Neither calculated nor measured, every value below is a machine-learned model's estimate of what the named method would find. Some random noise has been added.

We consider a defect pair in SiGe, ordered as zinc blende (the real alloy is random) with the Si vacancy next to Sc substituting for Ge (remark: all defects neutral), for which the surrogate HSE06 defect-defect binding energy is 3.0 eV.
Evaluating the pairwise binding energy for a defect pair in silicon with a single Mo interstitial next to interstitial Mo (remark: all defects neutral) with surrogate HSE06 gives 1.0 eV.
Result for a single In atom replacing Si and Ta at an interstitial site on neighbouring sites in silicon, surrogate HSE06 level, association energy (energy released on pairing, with all species neutral): 1.7 eV.
Surrogate HSE06 | a single Pd interstitial bound to a vacant site bordered by three Al in substitutional positions in Ge (remark: all defects neutral) | incremental interstitial binding energy | 2.9 eV
The table lists the surrogate HSE06 binding energy (energy released when two neutral defects form a neutral pair) for a defect pair in Si with Fe at a site normally held by Si next to Ru on the Si sublattice as 1.0 eV.
For the nearest-neighbour configuration of one Pt atom in place of a host Ge atom and the C-on-Ge substitution in Ge (Fd-3m), the neutral-pair binding energy expected from surrogate HSE06 is 0.2 eV.
